crystal; method; remark; E [GPa]
amorphous Ge61Si33B6 oxynitride with 18% N; ML-r2SCAN+rVV10; a learned potential made the glass; 67
glassy As0.74Si0.26; ML-r2SCAN+rVV10; a learned potential made the glass; 37.7
glassy tungsten aluminum oxynitride (Al/(W+Al) = 0.22, N/(N+O) = 0.2); ML-r2SCAN+rVV10; a learned potential made the glass; 68
glassy Y0.51Al0.31Hf0.18O1.59; ML-r2SCAN+rVV10; a learned potential made the glass; 126
non-crystalline Fe0.73P0.14Zr0.13; ML-r²SCAN; "a learned potential made the glass; the modulus is about 15% above a fully relaxed glass's"; 135
glassy W0.57Si0.43O2.57; ML-r2SCAN+rVV10; a learned potential made the glass; 42.1
glassy Si0.57Ge0.32Al0.11O1.95; ML-r2SCAN+rVV10; a learned potential made the glass; 61
amorphous Si66Ce34 oxide; ML-r2SCAN+rVV10; a learned potential made the glass; 72
glassy silicon-boron-carbon-hydrogen (25 at.% Si, 7 at.% B, 47 at.% C and 21 at.% H, 2.695 g/cc); ML-r2SCAN+rVV10; a learned potential made the glass; 276
amorphous Zn66Sn20W14 oxide; ML-r2SCAN+rVV10; a learned potential made the glass; 92
glassy Ta0.55Nb0.22Ti0.16La0.07O2.35; ML-r2SCAN+rVV10; a learned potential made the glass; 87
glassy hafnium zirconium oxynitride (Zr/(Hf+Zr) = 0.32, N/(N+O) = 0.64); ML-r2SCAN+rVV10; a learned potential made the glass; 161
amorphous Si55Al45 oxynitride with 51% N; ML-r2SCAN+rVV10; a learned potential made the glass; 183
glassy Hf0.6P0.4O2.2; ML-r2SCAN+rVV10; a learned potential made the glass; 89
non-crystalline Ni0.49W0.29Al0.22; ML-r²SCAN; "a learned potential made the glass; the modulus is about 15% above a fully relaxed glass's"; 163
amorphous Hf85Al15 oxide; ML-r2SCAN+rVV10; a learned potential made the glass; 154